cubic V3Si(110)/orthorhombic P2O5(100) interface
functional: ML-r2SCAN+rVV10 with HSE06 band edges
remark: this method failed a lab check
Ec − EF at the interface: 1.24 eV